Machine-learning estimates, not calculations

formula  functional  remark  work per unit area to separate the interface into two free surfaces [J m-2]
barium zinc oxysulfide (110)/scandium phosphate (100) interface  ML-estimated r2SCAN+rVV10  -  1.01
Nb5Te4 (110)/YPo (100) interface  ML-estimated r2SCAN+rVV10  -  0.56
Co2MnGa (111)/CaMg2Sb2 (0001) interface  ML-estimated r2SCAN+rVV10  this method failed a lab check: work of separation  2.18
P6/mmm YCu5(11-21) on Pm-3m HoTl(111)  ML-estimated r2SCAN+rVV10  -  2.52
nickel monosilicide (001)/diiron boride (101) interface  ML-estimated r2SCAN+rVV10  -  3.87
TmMg (110)/yttrium dihydride (111) interface  ML-estimated r2SCAN+rVV10  -  1.57
Pt3Te4 (0001)/ytterbium (111) interface  ML-estimated r2SCAN+rVV10  -  1.67
tungsten diboride (0001)/PrMg2 (111) interface  ML-estimated r2SCAN+rVV10  -  3.47